ML-r²SCAN+rVV10 with HSE06 band edges gives AlAs(110) on top of ScTaO₄(111̄) a valence band discontinuity ΔEv (positive if higher in AlAs) of 3.6 eV. ML-r²SCAN predicts that K2NiHfO4 (P2/m) has a bulk modulus K of 109 GPa. ML-r²SCAN gives Co₃N₇Nb₆Zr₉ (P2/m) (remark: without LO-TO splitting) a maximum zone-center phonon frequency (no LO-TO splitting) of 586 cm⁻¹. ML-r²SCAN gives Ba₇Ir₆O₁₉ (C2/m) (remark: without LO-TO splitting) a maximum zone-center phonon frequency (no LO-TO splitting) of 706 cm⁻¹. ML-r²SCAN+rVV10 gives Ba₂F₂O₂ (C2/m) an E_form of -3.2 eV per atom. ML-r²SCAN predicts that B₄Co₁₉Si₈ (C2) has an estimated band-gap energy of 0.0 eV. ML-r²SCAN gives the (111) surface plane of CMo₂Zr (P4/nmm) an E_vac − EF of 4.0 eV. ML-HSE gives a missing Te atom in As₂Si₂Te (P4₂mc) (remark: further charges may be stable) an acceptor ionization energy (0/−1) of 0.8 eV. an ML model of the study of adsorption in HSE06+D4 (starting from r²SCAN's structures) predicts that the (101) surface plane of O₂₄P₆SSr₁₀ (P222) has a HSE06-D4 Ead of H of -0.3 eV. ML-r²SCAN with HSE06 band edges predicts that Ru on Y's site in YCuS2 (Pnma) (in the growth that favours it most) (remark: further charges may be stable) has a formation energy with the Fermi level at midgap of 1.5 eV. ML-r²SCAN with HSE06's shift gives amorphous Si₂₆.₉Zr₇.₁W₅.₅O₁₂.₁N₄₈.₄ (remark: a learned potential made the glass; this method failed a lab check) an estimated band gap energy by the Tauc method of 3.3 eV. ML-r²SCAN+rVV10 gives Rb2Li3Br5 (P63) an electron effective mass m* of 0.4 m_e.